Calculated results with some random noise added

[approximate HSE06] hafnium oxide (space group P21/c, #14), diffusion of interstitial palladium, monoclinic, +2 charge state: migration energy for two-dimensional diffusion in the (1 0 0) plane = 3.53 eV